Machine-learning estimates, not calculations

According to estimated HSE06, vanadium migration by the interstitial mechanism in InP in F-43m (zinc-blende, charge +2) has a migration barrier of 1.39 eV.